These calculated values have been blurred a little, so none is exact

monoclinic hafnium oxide, Sn on the Hf site paired with La on the Hf site by approximate DFT-HSE06 (remark: the host may rearrange around La_Hf(+2)) => E_bind for (La_Hf–Sn_Hf) (q = +2) from La_Hf (q = +2) + Sn_Hf (q = 0) (positive if bound) 0.4 eV
rutile tin dioxide, missing Sn atom paired with Ta on the Sn site by approximate DFT-HSE06 (remark: the host may rearrange around Ta_Sn–v_Sn(0); Ta_Sn–v_Sn can rearrange into a lower defect; the host may rearrange around v_Sn(-1); v_Sn can rearrange into a lower defect) => E_bind for (Ta_Sn–V_Sn) (q = 0) from Ta_Sn (q = +1) + V_Sn (q = -1) (positive if bound) 2 eV